Calculated results with some random noise added

monoclinic hafnium(IV) oxide (space group P2₁/c, no. 14), C substitutional on O next to a vacancy on the O sublattice (C_O–V_O) by approximate HSE06 (remark: C_O–v_O(+6) may not be converged) → binding energy Eb (> 0 is attractive) for (C_O–V_O)[+6] from C_O[+4] + V_O[+2] -0.63 eV